## Mg3Ti9Al4Ru8 in R-3m
ML-r²SCAN results
Drude plasma energy ħΩ_p: 1.86 eV

## Ba12 S9 Se6 Sn8 in R-3m, no. 166
ML-r²SCAN+rVV10 results
Drude plasma energy ħΩ_p: 1.31 eV

## Ga5 Pd1 Pt1 Sr1 in Imm2, no. 44
ML-r²SCAN results
Drude plasma energy ħΩ_p: 5.04 eV

## Ac1 Ge1 Sn1 in I41md, no. 109
ML-r²SCAN results
Drude plasma energy ħΩ_p: 3.60 eV